Estimates, from a fitted model

For each compound: ML-estimated electron affinity [electronvolts]; ML-estimated total thermal conductivity [W/(m K)]; ML-estimated enthalpy of formation [eV per atom]; ML-estimated highest zone-centre phonon frequency [cm⁻¹]; ML-estimated Debye temperature Θ_D [kelvin]
Al4Ca3N6: 0.69 6.4 -1.44 820 687
cubic potassium auride (Pm-3m, No. 221): 2.0 8.0 -0.26 95 148
Y2MoN4: 3.0 7.5 -1.29 920 422
BaAg2SiSe4: 3.8 0.47 -0.90 410 178
CsGeTaS5: 3.9 0.9 -1.00 480 208
OH5N2SnBr3: 3.7 1.0 -0.66 2800 191
RbCo3Br7: 3.6 1.0 -0.96 260 136
BSnNiH6Br3: 3.3 1.0 -0.38 2500 173